Machine-learning estimates, not calculations

With estimated r2SCAN+rVV10, we obtain for Fm-3m VN(100) on R-3m PdCoO2(01-15) a W_sep of 2.19 J m⁻².

Calculations on TaGe2 (0001) grown on Ag2BaS2 (0001) with estimated r2SCAN+rVV10 (remark: this method failed a lab check: work of separation) yield a W_sep of 1.2 J m⁻².

With estimated r2SCAN+rVV10, we obtain for BaMoO3 (111) grown on Al (100) a W_sep of 2.65 J m⁻².

With estimated r2SCAN+rVV10, we obtain for GaPO4 (10-12) grown on SrCl2 (110) a W_sep of 1.18 J m⁻².

Calculations on cubic ZrO2 (111) grown on Cu2ZnSiS4 (010) with estimated r2SCAN+rVV10 yield a W_sep of 0.73 J m⁻².

Calculations on RuIn3 (101) grown on BiInO3 (010) with estimated r2SCAN+rVV10 yield a W_sep of 1.14 J m⁻².

With estimated r2SCAN+rVV10, we obtain for C2/m Ni3Sn4(001) on Pbca PdS2(001) (remark: this method failed a lab check: work of separation) a W_sep of 0.91 J m⁻².

With estimated r2SCAN+rVV10, we obtain for Hf2S (0001) grown on HfSiO4 (100) (remark: this method failed a lab check: work of separation) a W_sep of 1.98 J m⁻².

With estimated r2SCAN+rVV10, we obtain for Pnma ThS2(011) on R-3c GaF3(10-14) a W_sep of 1.61 J m⁻².

With estimated r2SCAN+rVV10, we obtain for hexagonal NbN (10-10) grown on NbGe2 (10-10) a W_sep of 2.06 J m⁻².

With estimated r2SCAN+rVV10, we obtain for Hf2Ge (112) grown on K3Bi (0001) (remark: this method failed a lab check: work of separation) a W_sep of 1.1 J m⁻².

With estimated r2SCAN+rVV10, we obtain for La (111)/GaN (10−10) (wurtzite structure) (remark: this method failed its lab check) a W_sep of 2.64 J m⁻².

Calculations on LaCuO3 (11-20) grown on ZrRh3 (110) with estimated r2SCAN+rVV10 yield a W_sep of 3.96 J m⁻².

Calculations on LaH2 (110) grown on Bi2TeO5 (100) with estimated r2SCAN+rVV10 (remark: this method failed a lab check: work of separation) yield a W_sep of 0.96 J m⁻².

With estimated r2SCAN+rVV10, we obtain for Cu (111) grown on BaF2 (110) (remark: this method failed a lab check: work of separation) a W_sep of 0.36 J m⁻².

With estimated r2SCAN+rVV10, we obtain for CoGa (110) grown on Ti2O3 (01-12) a W_sep of 1.69 J m⁻².

Calculations on R3m InGaZnO4(11-20) on P-3m1 CaI2(0001) with estimated r2SCAN+rVV10 yield a W_sep of 0.34 J m⁻².

Calculations on Li2O (111) grown on SrH2 (011) with estimated r2SCAN+rVV10 yield a W_sep of 0.4 J m⁻².

With estimated r2SCAN+rVV10, we obtain for InGaSb2 (100) [zincblende (110)] grown on BaBiO3 (010) a W_sep of 1.35 J m⁻².

Calculations on cubic CuI (110) grown on LaYO3 (110) with estimated r2SCAN+rVV10 yield a W_sep of 0.53 J m⁻².

With estimated r2SCAN+rVV10, we obtain for Pm-3m Ti3AlN(100) on P41212 SiO2(100) (remark: this method failed a lab check: work of separation) a W_sep of 2.5 J m⁻².

Calculations on Ru2B3 (10-12) grown on BaGeO3 (001) with estimated r2SCAN+rVV10 (remark: this method failed a lab check: work of separation) yield a W_sep of 1.33 J m⁻².

With estimated r2SCAN+rVV10, we obtain for Ba2CaWO6 (110) grown on Cu2CdSnTe4 (001) a W_sep of 0.89 J m⁻².

Calculations on Ti (10-11) grown on FeSn (20-21) with estimated r2SCAN+rVV10 yield a W_sep of 3.49 J m⁻².